Estimates for ideal, clean interfaces

surrogate r2SCAN+rVV10 gives the I-43d Cu15Si4(110)/Fm-3m Al(110) interface a work of separation W_sep of 2.84 J/m2.
surrogate r2SCAN+rVV10 predicts that the P4/mmm CuAu(001)/C2/m Lu2Si2O7(010) interface (remark: this method failed a lab check: work of separation) has a work of separation W_sep of 1.43 J/m2.
surrogate r2SCAN+rVV10 gives the Im-3m Fe(110)/F-43m ScNiBi(110) interface (remark: this method failed a lab check: work of separation) a work of separation W_sep of 2.84 J/m2.
surrogate r2SCAN+rVV10 gives the Fm-3m Mg2Sn(110)/Fm-3m Rb2PtCl6(100) interface a work of separation W_sep of 0.62 J/m2.
surrogate r2SCAN+rVV10 gives the Pm-3m LaCd(110)/C2/c LaNbO4(010) interface (remark: this method failed a lab check: work of separation) a work of separation W_sep of 1.04 J/m2.
surrogate r2SCAN+rVV10 gives the P6/mmm YSi2(10-11)/Fm-3m MgO(100) interface (remark: this method failed a lab check: work of separation) a work of separation W_sep of 0.45 J/m2.
surrogate r2SCAN+rVV10 gives the R-3m RbSmS2(10-14)/Immm Sr2PdO3(001) interface a work of separation W_sep of 0.79 J/m2.
surrogate r2SCAN+rVV10 gives the Fm-3m Al(100)/Pnma Sr3GeO(010) interface (remark: this method failed a lab check: work of separation) a work of separation W_sep of 1.21 J/m2.
surrogate r2SCAN+rVV10 predicts that the Fd-3m PrMg2(111)/Pnma HfSi(110) interface has a work of separation W_sep of 2.26 J/m2.
surrogate r2SCAN+rVV10 gives the Pm-3m YZn(100)/I-43d Sc4C3(110) interface (remark: this method failed a lab check: work of separation) a work of separation W_sep of 2.31 J/m2.
surrogate r2SCAN+rVV10 predicts that the P4/ncc Sr3SiO5(110)/P6_3/mmc Na3Sb(10-10) interface has a work of separation W_sep of 1.31 J/m2.
surrogate r2SCAN+rVV10 gives Pm-3m Ti3AlC(100) on I-4 Cu2ZnSnSe4(100) (remark: this method failed a lab check: work of separation) a work of separation W_sep of 2.58 J/m2.